# Learned estimates of DFT results for possibly hypothetical materials

With ML-r2SCAN+rVV10, we obtain for Cs2IrBrCl5 (I4mm) an effective mass of a hole (m*h) of 4.0 mₑ.
Calculations on monoclinic C10H8N2O4Te (P2_1/m, monoclinic) with ML-r2SCAN+rVV10 yield an effective mass of a hole (m*h) of 4.0 mₑ.
With ML-r2SCAN+rVV10, we obtain for Sr3Te2Br2 (I4/mmm) an effective mass of a hole (m*h) of 0.79 mₑ.
Calculations on triclinic C13H10Ti2O8 (P-1, triclinic) with ML-r2SCAN+rVV10 yield an effective mass of a hole (m*h) of 8.0 mₑ.
Calculations on triclinic GaAsSeS3 (P1, triclinic) with ML-r2SCAN+rVV10 yield an effective mass of a hole (m*h) of 1.03 mₑ.
Calculations on rhombohedral MgCa3I8 (R-3m, rhombohedral) with ML-r2SCAN+U+rVV10 yield an effective mass of a hole (m*h) of 1.24 mₑ.
Calculations on rhombohedral MgRbBr3 (R-3, rhombohedral) with ML-r2SCAN+rVV10 yield an effective mass of a hole (m*h) of 3.8 mₑ.
With ML-r2SCAN+U, we obtain for NaCa4CoMo2F16 (Cmmm) an effective mass of a hole (m*h) of 25.2 mₑ.
Calculations on orthorhombic PbSbO2At (Cmcm, orthorhombic) with ML-r²SCAN yield an effective mass of a hole (m*h) of 0.79 mₑ.
Calculations on AlVSi7O18 (P1) with ML-r2SCAN+rVV10 yield an effective mass of a hole (m*h) of 10.3 mₑ.
Calculations on monoclinic Zr2MgTeSe6 (C2/c, monoclinic) with ML-r²SCAN yield an effective mass of a hole (m*h) of 1.01 mₑ.
Calculations on triclinic P2Se21N4 (P-1, triclinic) with ML-r²SCAN yield an effective mass of a hole (m*h) of 3.4 mₑ.
Calculations on monoclinic RuZn2La3Ba3O12 (Cm, monoclinic) with ML-r²SCAN yield an effective mass of a hole (m*h) of 4.5 mₑ.
With ML-r2SCAN+U, we obtain for NiAu2TiO6 (C2/c) an effective mass of a hole (m*h) of 2.93 mₑ.
Calculations on monoclinic SnCd2CaBr8 (P2/m, monoclinic) with ML-r2SCAN+rVV10 yield an effective mass of a hole (m*h) of 1.31 mₑ.
With ML-r2SCAN+rVV10, we obtain for BeGe2P2 (P21) an effective mass of a hole (m*h) of 0.34 mₑ.